{"compound": "La2AgPt3", "space_group": "Pmm2", "method": "ML-r²SCAN", "λ × ρ_0 [×10⁻¹⁶ Ω m²]": 20}
{"compound": "Ga6Zn", "space_group": "P4/mmm", "method": "ML-r²SCAN", "λ × ρ_0 [×10⁻¹⁶ Ω m²]": 8}
{"compound": "La6In12Ir2PtRh3", "space_group": "Amm2", "method": "ML-r²SCAN", "λ × ρ_0 [×10⁻¹⁶ Ω m²]": 27}
{"compound": "HfCrCu", "space_group": "Amm2", "method": "ML-r²SCAN", "λ × ρ_0 [×10⁻¹⁶ Ω m²]": 24}
{"compound": "Mn5NiAl6", "space_group": "Cmmm", "method": "ML-r²SCAN", "λ × ρ_0 [×10⁻¹⁶ Ω m²]": 19}
{"compound": "Sc12Pt6Bi", "space_group": "Im-3", "method": "ML-r²SCAN", "λ × ρ_0 [×10⁻¹⁶ Ω m²]": 42}
{"compound": "La6Sb2Te3As", "space_group": "R-3m", "method": "ML-r2SCAN+rVV10", "λ × ρ_0 [×10⁻¹⁶ Ω m²]": 29}
{"compound": "FeMn2Pd6", "space_group": "P-3", "method": "ML-r²SCAN", "λ × ρ_0 [×10⁻¹⁶ Ω m²]": 19}
{"compound": "CaAl6Pt3", "space_group": "R-3", "method": "ML-r²SCAN", "λ × ρ_0 [×10⁻¹⁶ Ω m²]": 18}
{"compound": "Al5O", "space_group": "C2/c", "method": "ML-r²SCAN", "λ × ρ_0 [×10⁻¹⁶ Ω m²]": 10}
{"compound": "SrNi2Ge", "space_group": "R-3m", "method": "ML-r²SCAN", "λ × ρ_0 [×10⁻¹⁶ Ω m²]": 12}
{"compound": "Sr2Mg6Sn3", "space_group": "P-62m", "method": "ML-r²SCAN", "λ × ρ_0 [×10⁻¹⁶ Ω m²]": 42}
{"compound": "ZnIn2Cu2NiPt6", "space_group": "Pmmn", "method": "ML-r²SCAN", "λ × ρ_0 [×10⁻¹⁶ Ω m²]": 14}
{"compound": "VCr3Co18Sb2", "space_group": "P-6m2", "method": "ML-r²SCAN", "λ × ρ_0 [×10⁻¹⁶ Ω m²]": 18}
{"compound": "Y4GeN5", "space_group": "I4", "method": "ML-r²SCAN", "λ × ρ_0 [×10⁻¹⁶ Ω m²]": 42}
{"compound": "Al3V12Ga3Ni36Rh2", "space_group": "R-3m", "method": "ML-r²SCAN", "λ × ρ_0 [×10⁻¹⁶ Ω m²]": 25}
{"compound": "La2RuCu2", "space_group": "C2/m", "method": "ML-r²SCAN", "λ × ρ_0 [×10⁻¹⁶ Ω m²]": 25}
{"compound": "La2Pd3MgSi4", "space_group": "P-4m2", "method": "ML-r²SCAN", "λ × ρ_0 [×10⁻¹⁶ Ω m²]": 16}
{"compound": "Mg9Ti5Zn6Ni8Rh2", "space_group": "Fd-3m", "method": "ML-r²SCAN", "λ × ρ_0 [×10⁻¹⁶ Ω m²]": 24}
{"compound": "ZrSc9TiAg4Au2", "space_group": "C2/m", "method": "ML-r²SCAN", "λ × ρ_0 [×10⁻¹⁶ Ω m²]": 29}
{"compound": "NbW5Mo4", "space_group": "P4/mmm", "method": "ML-r²SCAN", "λ × ρ_0 [×10⁻¹⁶ Ω m²]": 10}
{"compound": "LiOs2Al2", "space_group": "P4/mbm", "method": "ML-r²SCAN", "λ × ρ_0 [×10⁻¹⁶ Ω m²]": 16}
{"compound": "Ni2Pt9Zn", "space_group": "P-43m", "method": "ML-r²SCAN", "λ × ρ_0 [×10⁻¹⁶ Ω m²]": 9}
{"compound": "PdTa2Pt9", "space_group": "P4/mmm", "method": "ML-r²SCAN", "λ × ρ_0 [×10⁻¹⁶ Ω m²]": 18}